| crystal | method | remark | electron barrier from Zn<sub>0.4375</sub>Cd<sub>0.1875</sub>Mg<sub>0.375</sub>Se<sub>0.5625</sub>Te<sub>0.4375</sub> into Zn<sub>0.0625</sub>Cd<sub>0.5625</sub>Mg<sub>0.375</sub>Se [eV] |
|---|---|---|---|
| Zn<sub>0.4375</sub>Cd<sub>0.1875</sub>Mg<sub>0.375</sub>Se<sub>0.5625</sub>Te<sub>0.4375</sub>/Zn<sub>0.0625</sub>Cd<sub>0.5625</sub>Mg<sub>0.375</sub>Se interface on InSb(001) | ML-HSE06 + SOC | this method failed a lab check | -0.3 |